Machine-learning estimates, not calculations

compound & method & remark & work of separation [J/m²] \\
\hline
orthorhombic Pd3Te2(021)/t-HfO2(001) junction & estimated r2SCAN+rVV10 & this method failed a lab check: work of separation & 0.4 \\
wolframite-type InNbO4(010)/trigonal MgI2(0001) junction & estimated r2SCAN+rVV10 & - & 0.3 \\
Immm Nb3B4(001) on F-43m ErAuSn(110) & estimated r2SCAN+rVV10 & this method failed a lab check: work of separation & 3.1 \\
Co(0001) bonded to Re-terminated ReB2(0001) (rhenium diboride structure) & estimated r2SCAN+rVV10 & this method has passed no lab check, and failed one on pairs that react & 5.2 \\
P63/mcm Sc5Ge3(0001) on Fm-3m PrH2(111) & estimated r2SCAN+rVV10 & - & 1.6 \\
Pm-3n V3Si(100) on Fd-3m ScNi2(100) & estimated r2SCAN+rVV10 & - & 4.8 \\
K(110) bonded to Ti5Si3(10−10) (Mn5Si3 structure) & estimated r2SCAN+rVV10 & this method has passed no lab check, and failed one on pairs that react & 1.1 \\
R-3m PdCoO2(0001) on R-3m KTbS2(0001) & estimated r2SCAN+rVV10 & this method failed a lab check: work of separation & 0.9 \\
cubic Ge(111)/orthorhombic Sr2PdO3(001) junction & estimated r2SCAN+rVV10 & - & 1 \\
hexagonal MoN(11-20)/rhombohedral Sb2Te3(0001) junction & estimated r2SCAN+rVV10 & this method failed a lab check: work of separation & 1.4 \\
CrB-type TaB(001)/rhombohedral LaCuO2(11-20) junction & estimated r2SCAN+rVV10 & this method failed a lab check: work of separation & 2.1 \\
Fm-3m Ag(111) on Pm-3n Mo3Ge(110) & estimated r2SCAN+rVV10 & - & 2.9 \\